Machine-learning estimates, not calculations

Formula  Method  Remark  Work of separation [J/m²]
R-3c GaF3(11-20) on I-42d ZnSnAs2(110)  estimated r²SCAN+rVV10  -  0.55
Ta₂B(001)/TiAl(001) junction  estimated r²SCAN+rVV10  -  5.7
cubic PbTiO₃(100)/CaZn₂P₂(101̄1) junction  estimated r²SCAN+rVV10  -  1.21
P213 RhSi(100) on Pnma MoGe2(101)  estimated r²SCAN+rVV10  -  2.66
Nb(110)/PdTe(101̄0) junction  estimated r²SCAN+rVV10  -  3.06
PdHg(110)/Li₃P(0001) junction  estimated r²SCAN+rVV10  this method failed a lab check: work of separation  0.92
Os(0001) on Ta2Si(101) (CuAl2 structure)  estimated r²SCAN+rVV10  this method has passed no lab check, and failed one on pairs that react  5.42
Na(111)/Ir(111) junction  estimated r²SCAN+rVV10  -  2.03
V₃B₄(001)/Na(110) junction  estimated r²SCAN+rVV10  -  1.06
BaTe₂(112)/tetragonal BaTiO₃(110) junction  estimated r²SCAN+rVV10  -  0.96
Cu₃Au(110)/In(101) junction  estimated r²SCAN+rVV10  -  2.16
SrTiN₂(001)/CaGeN₂(001) junction  estimated r²SCAN+rVV10  -  1.78
V₃Sn(100)/RbI(110) junction  estimated r²SCAN+rVV10  this method failed a lab check: work of separation  0.55
Imm2 Cu2SnTe3(101) on P63/mmc MoTe2(0001)  estimated r²SCAN+rVV10  this method failed a lab check: work of separation  0.38
R-3m PtTe(0001) on Pnma NiGe(101)  estimated r²SCAN+rVV10  -  1.43
Ag₂BaGeS₄(001)/HfGeO₄(001) junction  estimated r²SCAN+rVV10  -  0.5
Ni₃Sn₄(201̄)/Li₂S(111) junction  estimated r²SCAN+rVV10  this method failed a lab check: work of separation  0.62
Ti₂O(011̄1)/TaN(101̄1) (P6̄m2) junction  estimated r²SCAN+rVV10  -  3.67
ZrRu(110)/ZrMo₂(110) junction  estimated r²SCAN+rVV10  -  3.99
Pd(111)/SrGa₂Te₄(010) junction  estimated r²SCAN+rVV10  this method failed a lab check: work of separation  1.1
Mg(101̄0)/Ti(0001) junction  estimated r²SCAN+rVV10  -  2.45
Pm-3m ThTe(110) on Pm-3m CsPbCl3(100)  estimated r²SCAN+rVV10  this method failed a lab check: work of separation  0.97
P4/mmm PdHg(101) on Cmcm BaPd(010)  estimated r²SCAN+rVV10  -  1.49
Fm-3m Mg2Si(110) on F-43m ZnS(110)  estimated r²SCAN+rVV10  -  0.78
TaP(001)/FePt(001) junction  estimated r²SCAN+rVV10  -  4.84